Estimates, from a fitted model

Columns: ML-estimated energy gap [electron volts]; ML-estimated Debye temperature [K]; ML-estimated polycrystalline bulk modulus [GPa]; ML-estimated volume per atom [Å³]
CdICl is 4.20, 142, 20, 30.4
LaB₆Ni₃O₁₀F₇ is 4.80, 528, 100, 10.28
KAlS₂ (potassium aluminum sulfide) is 4.48, 262, 27, 25.1
Na₂MgGe (sodium magnesium germanide) is 0.62, 313, 30, 24.9
Sr₂LiZn₅As₅ (strontium lithium zinc arsenide) is 0.96, 297, 57, 21.3
TaTl₂CuS₄ (tantalum thallium copper sulfide) is 2.10, 146, 24, 25.0
Ag₀.₅Cu₁.₅CdGeS₄ is 1.96, 279, 72, 20.6
Hg₀.₉₉Ni₀.₀₁S (mercury nickel sulfide) is 1.75, 140, 27, 24.0